Surrogate-model predictions

R-3m RbTmO<sub>2</sub> (0001)/Cmcm CsCuO (010) interface
functional: estimated r2SCAN+rVV10
work of separation: 0.6 J/m²

Al (001)/Si<sub>2</sub>N<sub>2</sub>O (110) (sinoite structure)
functional: estimated r2SCAN+rVV10
remark: this method failed its lab check
work of separation: 1.6 J/m²

Pm-3m Fe<sub>4</sub>N (110)/Fd-3m LiZn (110) interface
functional: estimated r2SCAN+rVV10
work of separation: 2.3 J/m²

Fd-3m Si (100)/P6<sub>3</sub>/mmc BaAgP (10-10) interface
functional: estimated r2SCAN+rVV10
work of separation: 1.4 J/m²

Fd-3m ScNi<sub>2</sub> (100)/Fm-3m NbN (100) interface
functional: estimated r2SCAN+rVV10
work of separation: 2.6 J/m²

P-3m1 PtTe2(0001) on R-3m SrSn2As2(0001)
functional: estimated r2SCAN+rVV10
work of separation: 0.6 J/m²

Fm-3m Rh (110)/Fm-3m ScSe (100) interface
functional: estimated r2SCAN+rVV10
work of separation: 3.2 J/m²

Pbcn FeAl3Si2(001) on I4/mmm Ba2SnO4(001)
functional: estimated r2SCAN+rVV10
remark: this method failed a lab check: work of separation
work of separation: 2.2 J/m²

I-42d ZnSnP2(110) on Pnma CaSnO3(001)
functional: estimated r2SCAN+rVV10
work of separation: 1.3 J/m²

F-43m InP (111)A/P-3m1 CaMg<sub>2</sub>As<sub>2</sub> (0001) interface
functional: estimated r2SCAN+rVV10
work of separation: 1 J/m²

P6<sub>3</sub>/mmc ZrNi<sub>3</sub> (0001)/R3m ZrCl<sub>2</sub> (0001) interface
functional: estimated r2SCAN+rVV10
remark: this method failed a lab check: work of separation
work of separation: 0.4 J/m²

Fm-3m TaN (100)/R-3m Bi (0001) interface
functional: estimated r2SCAN+rVV10
work of separation: 0.9 J/m²

Pnma GdGaO<sub>3</sub> (110)/R-3 MgPdF<sub>6</sub> (01-12) interface
functional: estimated r2SCAN+rVV10
work of separation: 2.3 J/m²

P-3m1 HfTe<sub>2</sub> (0001)/P6/mmm TiB<sub>2</sub> (0001) interface
functional: estimated r2SCAN+rVV10
work of separation: 2 J/m²

P2<sub>1</sub>3 CoSi (110)/R-3m KLaS<sub>2</sub> (10-14) interface
functional: estimated r2SCAN+rVV10
remark: this method failed a lab check: work of separation
work of separation: 0.8 J/m²

Nb (110)/La<sub>2</sub>SiO<sub>5</sub> (−101) (X1 oxyorthosilicate structure)
functional: estimated r2SCAN+rVV10
remark: this method failed a lab check: a work of adhesion's change between two substrates
work of separation: 1.4 J/m²